{"formula": "Bi(011̄2) [R3̄m] on a BeO(112̄0) [P6₃mc] substrate, coincidence cell 2", "xc": "ML-r2SCAN+rVV10", "remark": "this method failed a lab check", "interfacial work of separation [J/m^2]": 0.32}
{"formula": "BaTiO₃(110) [P4mm] on an Al₂O₃(100) [C2/m] substrate", "xc": "ML-r2SCAN+rVV10", "remark": "this method failed a lab check", "interfacial work of separation [J/m^2]": 0.92}